Q: What does ML-r2SCAN give for WBe/a-Al₂O₃ (remark: a learned potential made the glass)?
A: The unrelaxed work of separation is 2.5 J/m².